At the ML-r2SCAN level, the La2Zr3Si4 (11-2) surface (P21/c) shows an E_vac − EF of 3.22 eV.